| crystal | space group | functional | maximum polar LO phonon wavenumber [cm-1] |
|---|---|---|---|
| PdBi5Sn2RbO15 | C2/m | ML-r2SCAN | 680 |
| YOI | P4/nmm | ML-r2SCAN and r2SCAN+rVV10 | 575 |